{"compound": "Pd(001) on Sb2O3(100) (valentinite structure)", "method": "ML-r²SCAN+rVV10 with HSE06 band edges", "electron Schottky barrier [eV]": 1.63}
{"compound": "Ni host with Ir solute at T = 650 K", "method": "ML-r²SCAN", "grain boundary segregation free energy [eV]": -0.21}
{"compound": "SiAsSe glass (atomic ratio Si:As:Se = 36:29:35)", "method": "ML-r²SCAN", "remark": "a learned potential made the glass", "low-frequency dielectric constant": 9.0}
{"compound": "Ca₇B₂ (10-11) surface", "space_group": "R-3, #148", "method": "ML-RPBE", "sulfur adsorption energy calculated with the RPBE functional [eV]": -3.07}